Machine-learning estimates, not calculations

ML-predicted r²SCAN+rVV10 run on tetragonal W₅Si₃ (110)/monoclinic LuNbO₄ (010) interface (remark: this method failed a lab check: work of separation) finished: work of separation = 1.37 J m⁻²
ML-predicted r²SCAN+rVV10 run on tetragonal GeO₂ (110)/orthorhombic BiInO₃ (010) interface finished: work of separation = 2.11 J m⁻²